| crystal | space group | system | theory | remark | result |
|---|---|---|---|---|---|
| monoclinic Na3GdNb3In3N10 | Cm | - | an ML model of a calculation of effective masses (r2SCAN on HSE06's structure, without spin-orbit coupling) | - | average effective mass of holes 1.30 m_e |
| La2Al2Bi3O3F15 | R3 | F on O's site | ML-HSE06 | further charges may be stable | trap level E_t − E_v (0/−1) 4.76 eV |